Rough figures, taken from calculations and perturbed at random.

[approximate r²SCAN+rVV10 with HSE06 band edges] The VBO (PtSTe − WTeSe) for WTeSe on PtSTe (remark: this method failed a lab check: barrier for holes) is about 0.36 eV.
Q: What is the approximate r²SCAN+rVV10 with HSE06 band edges VBO (HfNCl − WSi<sub>2</sub>N<sub>4</sub>) for the 2D heterostructure WSi<sub>2</sub>N<sub>4</sub>/HfNCl (remark: this method failed a lab check: barrier for holes)? A: about -2.2 eV.
Note that the approximate r²SCAN+rVV10 with HSE06 band edges VBO (phosphorene − BiClTe) for the 2D heterostructure BiClTe/phosphorene (remark: this method failed a lab check: barrier for holes) is 0.67 eV.
Approximate r²SCAN+rVV10 with HSE06 band edges VBO (Mo<sub>0.25</sub>W<sub>0.75</sub>Te<sub>2</sub> − PtTe<sub>2</sub>) for the 2D heterostructure PtTe<sub>2</sub>/Mo<sub>0.25</sub>W<sub>0.75</sub>Te<sub>2</sub> (remark: this method failed a lab check: barrier for holes): -0.09 eV.
Estimated VBO (PtSeTe − PbO) for the 2D heterostructure PbO/PtSeTe (remark: this method failed a lab check: barrier for holes) (approximate r²SCAN+rVV10 with HSE06 band edges): about 0.89 eV.
Our approximate r²SCAN+rVV10 with HSE06 band edges estimate of the VBO (PbI<sub>2</sub> − CdBr<sub>2</sub>) for CdBr2 on PbI2 (remark: this method failed a lab check: barrier for holes) is 1.24 eV.
The VBO (HfSeS − PtTe<sub>2</sub>) that approximate r²SCAN+rVV10 with HSE06 band edges assigns to PtTe2 on HfSeS (remark: unreliable, as it has next to no gap; this method failed a lab check: barrier for holes) is about -1.6 eV.
Method: approximate r²SCAN+rVV10 with HSE06 band edges; property: VBO (HfNCl − Mo<sub>0.75</sub>W<sub>0.25</sub>Se<sub>2</sub>); structure: the 2D heterostructure Mo<sub>0.75</sub>W<sub>0.25</sub>Se<sub>2</sub>/HfNCl (remark: this method failed a lab check: barrier for holes); value: about -1.7 eV.
Entry for the 2D heterostructure GeH/SiH (remark: this method failed a lab check: barrier for holes): approximate r²SCAN+rVV10 with HSE06 band edges VBO (SiH − GeH) = -0.52 eV.
Note on PbFI on MoTe2 (remark: this method failed a lab check: barrier for holes): VBO (MoTe<sub>2</sub> − PbFI) with approximate r²SCAN+rVV10 with HSE06 band edges is about 1.91 eV.
In the approximate r²SCAN+rVV10 with HSE06 band edges description of the 2D heterostructure PtTeSe/HfS<sub>2</sub> (remark: this method failed a lab check: barrier for holes), the VBO (HfS<sub>2</sub> − PtTeSe) is about -1.12 eV.
The short answer is that the approximate r²SCAN+rVV10 with HSE06 band edges VBO (PtSeTe − GaSe) for the 2D heterostructure GaSe/PtSeTe (remark: this method failed a lab check: barrier for holes) is about 1.63 eV.
